# Properties predicted by machine learning for known or invented materials (not calculations)

With ML-r2SCAN+rVV10, we obtain for a-B0.56La0.28Y0.11Ti0.05O1.525 (remark: a learned potential made the glass) a tensile modulus of 70 GPa.

Calculations on a-Ga43S17Si40 with ML-r2SCAN+rVV10 (remark: a learned potential made the glass) yield a tensile modulus of 90 GPa.

With ML-r2SCAN+rVV10, we obtain for amorphous Nb52La43Zr5 oxide (remark: a learned potential made the glass) a tensile modulus of 78 GPa.

Calculations on Al23Ni43Zr34 amorphous alloy with ML-r²SCAN (remark: a learned potential made the glass; the modulus is about 15% above a fully relaxed glass's) yield a tensile modulus of 110 GPa.

With ML-r2SCAN+rVV10, we obtain for amorphous Sn55Ta11S34 (remark: a learned potential made the glass) a tensile modulus of 41.1 GPa.

Calculations on a-Hf0.91Y0.09O1.955 with ML-r2SCAN+rVV10 (remark: a learned potential made the glass) yield a tensile modulus of 148 GPa.

With ML-r2SCAN+rVV10, we obtain for a-Bi0.52Te0.41Ta0.07O1.775 (remark: a learned potential made the glass) a tensile modulus of 44.3 GPa.

Calculations on Na11Pt36Zr53 amorphous alloy with ML-r²SCAN (remark: a learned potential made the glass; the modulus is about 15% above a fully relaxed glass's) yield a tensile modulus of 73 GPa.

Calculations on a-As29Se38Sn33 with ML-r2SCAN+rVV10 (remark: a learned potential made the glass) yield a tensile modulus of 26.9 GPa.

With ML-r2SCAN+rVV10, we obtain for a-Hf0.77La0.23OxNy (N/(N+O) = 0.13) (remark: a learned potential made the glass) a tensile modulus of 128 GPa.

With ML-r2SCAN+rVV10, we obtain for amorphous Ge20As5S49Te26 (remark: a learned potential made the glass) a tensile modulus of 15.9 GPa.

With ML-r2SCAN+rVV10, we obtain for a-Si0.79Ca0.21OxNy (N/(N+O) = 0.25) (remark: a learned potential made the glass) a tensile modulus of 96 GPa.

Calculations on a-Al0.56Si0.29La0.15O1.645 with ML-r2SCAN+rVV10 (remark: a learned potential made the glass) yield a tensile modulus of 101 GPa.

With ML-r2SCAN+rVV10, we obtain for a-Si0.65P0.21B0.14O2.035 (remark: a learned potential made the glass) a tensile modulus of 55 GPa.

With ML-r2SCAN+rVV10, we obtain for a-In8Se22Te70 (remark: a learned potential made the glass) a tensile modulus of 20.0 GPa.

Calculations on Al34Co15Fe42Zr9 amorphous alloy with ML-r²SCAN (remark: a learned potential made the glass; the modulus is about 15% above a fully relaxed glass's) yield a tensile modulus of 132 GPa.